Estimates for ideal, clean interfaces

Calculations on P21/c As2Se3(010) on I4/mmm Ba2ZnN2(001) with surrogate r2SCAN+rVV10 yield a work of separation of 0.78 J m-2.
Calculations on In (001) (I4/mmm) on a BP (110) (F-43m) substrate with surrogate r2SCAN+rVV10 (remark: this method failed a lab check: work of separation) yield a work of separation of 1.32 J m-2.
With surrogate r2SCAN+rVV10, we obtain for a Pd (111)/HfN (110) stack (remark: this method has passed no lab check, and failed one on pairs that react) a work of separation of 4.21 J m-2.
With surrogate r2SCAN+rVV10, we obtain for Hf2S (0001) (P63/mmc) on a V3B2 (100) (P4/mbm) substrate a work of separation of 4.55 J m-2.
Calculations on Cu3Au (110) (Pm-3m) on a SrTiO3 (110) (Pm-3m) substrate with surrogate r2SCAN+rVV10 (remark: this method failed a lab check: work of separation) yield a work of separation of 1.31 J m-2.
With surrogate r2SCAN+rVV10, we obtain for Fm-3m Al(110) on R-3m Sb(01-15) a work of separation of 0.91 J m-2.
Calculations on CaBr2 (010) (Pnnm) on a TcP3 (100) (Pnma) substrate with surrogate r2SCAN+rVV10 yield a work of separation of 0.41 J m-2.
With surrogate r2SCAN+rVV10, we obtain for P-3m1 BaMg2P2(0001) on I41/a SrZnF4(112) a work of separation of 0.87 J m-2.
Calculations on TiB2 (10-11) (P6/mmm) on a RbPrSe2 (10-11) (R-3m) substrate with surrogate r2SCAN+rVV10 (remark: this method failed a lab check: work of separation) yield a work of separation of 0.76 J m-2.
With surrogate r2SCAN+rVV10, we obtain for P63/mmc V2AlC(10-10) on Im-3m Na(110) a work of separation of 0.91 J m-2.
With surrogate r2SCAN+rVV10, we obtain for Ni3Ge (111) (Pm-3m) on an YCu5 (0001) (P6/mmm) substrate a work of separation of 3.69 J m-2.
Calculations on IrAs3 (110) (Im-3) on a Ta2O5 (111) (C2/c) substrate with surrogate r2SCAN+rVV10 yield a work of separation of 0.94 J m-2.
With surrogate r2SCAN+rVV10, we obtain for CaTiO3 (001) (Pnma) on a LaFeO3 (100) (Pnma) substrate a work of separation of 2.76 J m-2.
Calculations on a La (001)/brookite-structured TiO2 (001) stack with surrogate r2SCAN+rVV10 (remark: this method failed a lab check: a work of adhesion's change between two substrates) yield a work of separation of 2.07 J m-2.
With surrogate r2SCAN+rVV10, we obtain for YSi2 (001) (I41/amd) on a Pa (110) (I4/mmm) substrate a work of separation of 3.03 J m-2.
With surrogate r2SCAN+rVV10, we obtain for WSi2 (101) (I4/mmm) on an AcH2 (111) (Fm-3m) substrate a work of separation of 1.81 J m-2.